formula, symmetry, case, functional, remark, result
ScAl(BO3)2, R-3, (10-14) facet, ML-r²SCAN, -, filled surface states above valence top 0.59 eV
TmCuMo2O8, P2/c, -, ML-HSE06, 4f levels left out, predicted least direct gap 1.77 eV
NbFe3Co4, Pmmm, -, ML-r²SCAN, -, colour CIELAB (L*) 79.6
In6Se7, P21/m, "F on Se's site, in the growth that favours it most", ML-r2SCAN+rVV10 with HSE06 band edges, further charges may be stable, formation energy with Fermi level at valence band top (charge 0) 0.83 eV
Al4V2O9, P-3c1, -, ML-r2SCAN+U and HSE06, -, electronic polarisability 15.7 Å³ per formula unit
Co6PtAl5, Pmn21, -, ML-r²SCAN, -, resistivity times mean free path along worst axis 31.9 ×10⁻¹⁶ Ω m²
BaSc8Si2RhAu5, C2/m, -, ML-r²SCAN, -, reflectance (650 nm) 49.1 %
Tl3SbCl6, P42/m, -, ML-r2SCAN+rVV10, -, hole mass (in the ab plane) 1.40 m_e